Estimates, from a fitted model

compound | ML-estimated band gap [eV]
InN0.7Ir0.3: 0.66
Ag4PbSe3: 0.61
Ge2I6Te: 1.89
WSe0.04S1.96: 2.05
LiCr5Se8: 0.78
Tl0.2Li1.8O: 4.00
Zn0.96Hg0.04Cu2GeSe4: 1.26
K0.01Cs0.99NbWO6: 3.44